CuMg₂InS₄ (I4̄2m), Sc_In by ML-r2SCAN with HSE06 band edges (remark: further charges may be stable) -> acceptor level (-/0) above E_v 2.74 eV